| compound | case | functional | remark | formation energy with Fermi level in mid gap [eV] |
|---|---|---|---|---|
| hexagonal perovskite Ba$_5$Ta$_4$O$_{15}$ | Mn substituting for Ta ($\mathrm{Mn_{Ta}}$), in the growth regime where the defect forms most readily | ML-r2SCAN with HSE06 band edges | further charges may be stable | 0.0 |